Estimates, from a fitted model

Columns: ML-estimated bandgap [electronvolts]; ML-estimated heat of formation [eV/atom]; ML-estimated thermal conductivity k [W/(cm K)]; ML-estimated static relative permittivity; ML-estimated bulk modulus K [GPa]
Ag₅CsNi₂S₂Se₃ | 0.79 -0.35 0.00301 13.9 40.3
Ca₂BaP₂O₈ | 7.22 -3.26 0.0247 13.4 87
La₂ZnS₄ | 2.74 -2.04 0.0138 17.9 64
ZnSm₂CdO₅ | 3.63 -2.78 0.0240 18.5 135
SnSbI (C2/m) | 1.14 -0.26 0.0128 37.2 25.4
AgGa₅Te₈ | 1.05 -0.42 0.0154 12.1 35.0
B₀.₂Ga₀.₈P | 2.10 -0.44 0.211 11.5 99
Ta₄MnO₁₁ | 3.27 -2.99 0.0259 26.0 181